Formula & Space group & Case & Functional & Remark & Result \\
\hline
palmierite-type Ba3O8V2 & - & Pr substitutional on Ba & ML-HSE & further charges may be stable; 4f levels left out & (0/+) thermodynamic transition level above the valence band edge 4.29 eV \\
Al0.6875Ga0.3125As0.375P0.625/InAs on InP(001) & - & - & ML-HSE06 with spin–orbit coupling & this method failed a lab check & ΔEv (Al0.6875Ga0.3125As0.375P0.625 relative to InAs) -0.46 eV \\
Tl(10-11)/Sc2O2S(0001) stack & - & - & ML-r²SCAN+rVV10 with HSE06 band edges & this method failed a lab check & electron barrier height 0.71 eV \\
Sb2H2C5SN5 & P-4 & - & ML-r²SCAN+rVV10 & - & estimated electronic band gap 1.95 eV \\
Al2Mg2Se5 & P2_1, no. 4 & - & ML-r²SCANh & - & static dielectric constant ε0 7.2 \\
amorphous Ga–Ge–As–Te (12 at.% Ga, 8 at.% Ge, 26 at.% As and 54 at.% Te) & - & - & ML-HSE & a learned potential made the glass & estimated Eg (without band tails) 1.41 eV \\
Mo3Na2O26Zn9 & Pnma, no. 62 & - & ML-r²SCAN & - & modulus of rigidity (G) 30.4 GPa \\
amorphous SiO2/HfO2 with an oxide layer of 50% Lu and 50% La & - & - & ML-r²SCAN & a learned potential made the glass; this method failed a lab check; the HfO2 is largely crystalline & shift in threshold voltage -0.449 V \\
Fe11Ga2V2Zr6 & Cm, no. 8 & - & ML-r²SCAN & - & plasma energy 1.93 eV \\
AgGaSiSe4 & I-4 & - & ML-r²SCAN & - & average lattice thermal conductivity κL at room temperature without isotope scattering (Boltzmann transport equation, r2SCAN) 2.25 W m⁻¹ K⁻¹ \\
CrPt6Zn5 & Cmmm, no. 65 & (010) surface plane & ML-r²SCAN & - & E_surf 1.70 J/m2 \\
diamond-type C(111)/Ru(0001) interface & - & - & ML-r²SCAN+rVV10 & this method failed a lab check & reversible work per unit area to separate the interface into two free surfaces 2.70 J/m2 \\
O12Ti3Y4 & P-1, no. 2 & - & ML-r²SCAN & - & estimated electronic band gap 3.35 eV \\
BaZrN2(001)/Bi2Te2S(0001) & - & - & ML-r²SCAN+rVV10 with HSE06 band edges & - & ΔEv (BaZrN2 relative to Bi2Te2S) 0.74 eV \\
LiSrGaO3 & Cc & - & ML-r²SCAN & - & ΔEf -2.47 eV per atom \\
Al0.75Ga0.25P0.8125Sb0.1875/GaAsP (P fraction 0.125) on Ge(001) & - & - & ML-HSE06 with spin–orbit coupling & this method failed a lab check & ΔEv (Al0.75Ga0.25P0.8125Sb0.1875 relative to GaAs0.875P0.125) -0.33 eV \\
AmK2O4 & Cmce, no. 64 & - & ML-r²SCAN & - & average electron effective mass 3.9 m_e \\
SrRhAs2 & P1 & - & ML-r²SCAN & - & estimated electronic band gap 0.00 eV \\
GeO5Tm2 & Pnma, no. 62 & at 300 K & ML-r²SCAN & - & lattice contribution to thermal conductivity in the isotopically pure limit 9.0 W m⁻¹ K⁻¹ \\
film of PtIn2 on H-terminated diamond(111) & - & - & ML-r²SCAN with HSE06 band edges & this method failed a lab check & electron barrier height 4.76 eV \\
Cu4Hf3Sc & P4/mmm, no. 123 & one scandium and one hafnium atom with their lattice sites swapped, charge: 0 & ML-r²SCAN & - & energy required to interchange two atoms on nearby lattice sites -0.06 eV \\
Cu2GeS3(010)/SiO2(100) (I-42d) interface, coincidence cell 2 & - & - & ML-r²SCAN+rVV10 & this method failed a lab check & work per unit area to separate the interface into two free surfaces 1.60 J/m2 \\
CsS3SeTe2Tl & P1, no. 1 & - & ML-r²SCAN+rVV10 & - & effective mass (holes) 1.03 m_e \\
Hf3O8Pt & P-1, no. 2 & Hf vacancy & ML-HSE & further charges may be stable & (0/+) thermodynamic transition level above the valence band edge 0.47 eV \\